Estimated by a model fitted to DFT

Task: estimate the estimated r2SCAN+rVV10 result for a film of Nb3Si2(110) [P4/mbm] on Ti3O(10-10) [P-31c].
Answer: work of separation 4.04 J m⁻²

Q: What does estimated r2SCAN+rVV10 give for a film of Ti3Se4(10-10) [P6_3/m] on TbZn(110) [Pm-3m]?
A: The work of separation is 2.01 J m⁻².

Task: estimate the estimated r2SCAN+rVV10 result for a film of IrSi(101) [Pnma] on NaH(100) [Fm-3m] (remark: this method failed a lab check: work of separation).
Answer: work of separation 1.01 J m⁻²

Task: estimate the estimated r2SCAN+rVV10 result for a film of Al4C3(0001) [R-3m] on Se(10-10) [P3_121].
Answer: work of separation 0.46 J m⁻²

Task: estimate the estimated r2SCAN+rVV10 result for a film of TiAlN2(001) [P4/mmm] [rock salt (100)] on AuSn4(110) [Ccce].
Answer: work of separation 1.33 J m⁻²

Q: What does estimated r2SCAN+rVV10 give for a film of Sr2Si(001) [Pnma] on ZnO(10-10) [P6_3mc]?
A: The work of separation is 1.59 J m⁻².

Task: estimate the estimated r2SCAN+rVV10 result for Fd-3m ZnCr2O4(100) on R-3m Cs2O(10-14).
Answer: work of separation 1.63 J m⁻²

Task: estimate the estimated r2SCAN+rVV10 result for a film of Pt3Ge(211) [I4/mcm] on Zr(10-10) [P6_3/mmc].
Answer: work of separation 4.95 J m⁻²